# Values estimated by a neural network for possibly hypothetical materials (not simulated directly)

| crystal | space group | functional | resistivity–mean free path product along the worst axis [×10⁻¹⁶ Ω m²] |
|---|---|---|---|
| ZnCoLa2N | P4/mmm | ML-r2SCAN | 20.7 |
| Rh3Ti2 | P4/m | ML-r2SCAN | 21.4 |
| La2CuGa3 | Fmmm | ML-r2SCAN | 26.9 |
| Hf2InP | R3m | ML-r²SCAN+rVV10 | 26.4 |
| GaAuSc2 | P4/mmm | ML-r2SCAN | 15.3 |
| RhLi2H2 | I4/mmm | ML-r2SCAN | 59 |
| ZnAg2Pt5Mg2 | P-4m2 | ML-r2SCAN | 14.2 |
| W4V3Y | R-3m | ML-r2SCAN | 28.4 |
| Ti2Ni2Pt | P4/mbm | ML-r2SCAN | 21.8 |
| Pd2VHf3 | P4/mmm | ML-r2SCAN | 25.1 |
| Cu3RhY2Ge4 | P-4m2 | ML-r2SCAN | 17.6 |
| YNiIrPt | Pmmm | ML-r2SCAN | 13.4 |
| Al5Ni | Pmma | ML-r2SCAN | 16.9 |
| Zr3Ca11 | P-1 | ML-r2SCAN | 69 |
| AlCuLa4 | P21/m | ML-r2SCAN | 28.8 |
| AlAg2MgSr | I-4m2 | ML-r2SCAN | 16.7 |